Approximate values from a learned model for materials that may not exist.

With ML-r2SCAN+rVV10, we obtain for Rb4SrBr6 in No. 167 (at 300 K) a κ-weighted median phonon speed of 1.3 km s⁻¹.
Calculations on BaNi(CrO4)2 in No. 12 (at 300 K) with ML-r2SCAN+U yield a κ-weighted median phonon speed of 2.2 km s⁻¹.
With ML-r²SCAN, we obtain for K3Sr2TlO6 in No. 8 (at 300 K) a κ-weighted median phonon speed of 2.4 km s⁻¹.
Calculations on SbOSe in No. 12 (at 300 K) with ML-r²SCAN yield a κ-weighted median phonon speed of 2.0 km s⁻¹.
With ML-r2SCAN+rVV10, we obtain for MgAl2Se2Te2 in R-3m (at 300 K) a κ-weighted median phonon speed of 2.0 km s⁻¹.
With ML-r²SCAN, we obtain for SmZnPO in No. 166 (at 300 K) a κ-weighted median phonon speed of 2.7 km s⁻¹.
With ML-r²SCAN, we obtain for La4Gd2O9 in No. 221 (at 300 K) a κ-weighted median phonon speed of 2.6 km s⁻¹.
Calculations on Mo(SeO4)2 in No. 12 (at 300 K) with ML-r2SCAN+rVV10 yield a κ-weighted median phonon speed of 2.4 km s⁻¹.
Calculations on SiPaO4 in No. 109 (at 300 K) with ML-r2SCAN+U yield a κ-weighted median phonon speed of 3.0 km s⁻¹.
Calculations on Dy6MgCr2HgS14 in P-1 (at 300 K) with ML-r²SCAN yield a κ-weighted median phonon speed of 2.0 km s⁻¹.
With ML-r2SCAN+U, we obtain for MnSn(PO4)2 in No. 11 (at 300 K) a κ-weighted median phonon speed of 2.9 km s⁻¹.
Calculations on SrSiTeO6 in No. 149 (at 300 K) with ML-r²SCAN yield a κ-weighted median phonon speed of 3.4 km s⁻¹.
With ML-r²SCAN, we obtain for CsMgMnSbO6 in P-1 (at 300 K) a κ-weighted median phonon speed of 3.0 km s⁻¹.
Calculations on KBiP2S7 in No. 14 (at 300 K) with ML-r2SCAN+rVV10 yield a κ-weighted median phonon speed of 1.6 km s⁻¹.
With ML-r2SCAN+U, we obtain for Ho2Co(SO4)2(WO3)2 in No. 2 (at 300 K) a κ-weighted median phonon speed of 2.3 km s⁻¹.
With ML-r²SCAN, we obtain for MgCuO2 in No. 123 (at 300 K) a κ-weighted median phonon speed of 4.4 km s⁻¹.
Calculations on MgW2O5 in Cmcm (at 300 K) with ML-r2SCAN+U yield a κ-weighted median phonon speed of 2.8 km s⁻¹.
Calculations on MnIn2CoP4O16 in No. 143 (at 300 K) with ML-r2SCAN+U yield a κ-weighted median phonon speed of 2.9 km s⁻¹.
With ML-r²SCAN, we obtain for Ti3Pt4Bi2Sb2 in No. 121 (at 300 K) a κ-weighted median phonon speed of 2.0 km s⁻¹.
With ML-r2SCAN+rVV10, we obtain for K2TiI6 in No. 225 (at 300 K) a κ-weighted median phonon speed of 1.2 km s⁻¹.
With ML-r²SCAN, we obtain for NaYGeO4 in No. 28 (at 300 K) a κ-weighted median phonon speed of 2.9 km s⁻¹.
Calculations on BiBO (BiB3O6) in No. 107 (at 300 K) with ML-r²SCAN yield a κ-weighted median phonon speed of 2.8 km s⁻¹.
Calculations on Ca7Y7ZnAgO27 in No. 227 (at 300 K) with ML-r²SCAN yield a κ-weighted median phonon speed of 3.3 km s⁻¹.
With ML-r²SCAN, we obtain for Sm2LuAu3Sb4 in I-42d (at 300 K) a κ-weighted median phonon speed of 1.7 km s⁻¹.
Calculations on Ba3Fe3Bi2N2 in No. 194 (at 300 K) with ML-r2SCAN+rVV10 yield a κ-weighted median phonon speed of 1.8 km s⁻¹.
With ML-r²SCAN, we obtain for Ba2Sn(AsO4)2 in No. 166 (at 300 K) a κ-weighted median phonon speed of 2.0 km s⁻¹.
Calculations on Ca5Cr3O13 in No. 1 (at 300 K) with ML-r2SCAN+U yield a κ-weighted median phonon speed of 2.9 km s⁻¹.
With ML-r²SCAN, we obtain for Ti3SnO8 in No. 3 (at 300 K) a κ-weighted median phonon speed of 3.8 km s⁻¹.
Calculations on La3NbO7 in No. 63 (at 300 K) with ML-r²SCAN yield a κ-weighted median phonon speed of 2.8 km s⁻¹.
With ML-r²SCAN, we obtain for YCdSiAg2Te4S2 in No. 2 (at 300 K) a κ-weighted median phonon speed of 1.4 km s⁻¹.
Calculations on GeVO4 in No. 65 (at 300 K) with ML-r2SCAN+U yield a κ-weighted median phonon speed of 4.9 km s⁻¹.
With ML-r²SCAN, we obtain for HfVTcO5F4 in No. 2 (at 300 K) a κ-weighted median phonon speed of 2.9 km s⁻¹.